Values estimated by a neural network for known or invented materials (not calculations)

Task: estimate the ML-r²SCAN+U result for Ni8Ge7Si(BO3)16 [R-3].
Answer: shear elastic modulus 116 GPa

Q: What does ML-r2SCAN meta-GGA give for CoNb3Yb6Si14 [No. 65]?
A: The shear elastic modulus is 76 GPa.

Task: estimate the ML-r2SCAN meta-GGA result for Ag2MnZnS4 [I-4].
Answer: shear elastic modulus 12.6 GPa

Task: estimate the ML-r²SCAN+rVV10 result for HgCsTe [No. 14].
Answer: shear elastic modulus 6.8 GPa

Task: estimate the ML-r²SCAN+rVV10 result for Cu2TeAs4Se3S30N2 [No. 5].
Answer: shear elastic modulus 8.2 GPa

Q: What does ML-r2SCAN meta-GGA give for Sc16Te3Pd3Ru3O33 [No. 160]?
A: The shear elastic modulus is 57 GPa.

Q: What does ML-r2SCAN meta-GGA give for PdMgY [No. 189]?
A: The shear elastic modulus is 18.7 GPa.

Q: What does ML-r2SCAN meta-GGA give for Pt5AgS8 [No. 216]?
A: The shear elastic modulus is 24.9 GPa.

Task: estimate the ML-r2SCAN meta-GGA result for V2Si3Se [No. 63].
Answer: shear elastic modulus 105 GPa

Q: What does ML-r²SCAN+rVV10 give for Nd3Ge2Sb3As8 [No. 83]?
A: The shear elastic modulus is 36.4 GPa.

Q: What does ML-r2SCAN meta-GGA give for Zn7ZrB6O18 [No. 148]?
A: The shear elastic modulus is 51 GPa.

Task: estimate the ML-r2SCAN meta-GGA result for Hf2MoCu [P2/c].
Answer: shear elastic modulus 53 GPa

Q: What does ML-r²SCAN+rVV10 give for PoSn3Ge8Te12 [No. 1]?
A: The shear elastic modulus is 20.4 GPa.

Task: estimate the ML-r²SCAN+rVV10 result for ReMnVB6 [No. 166].
Answer: shear elastic modulus 232 GPa

Task: estimate the ML-r²SCAN+rVV10 result for In7Pt2Ca [No. 139].
Answer: shear elastic modulus 34.3 GPa

Task: estimate the ML-r²SCAN+rVV10 result for PtIr3CdCa10 [No. 160].
Answer: shear elastic modulus 15.7 GPa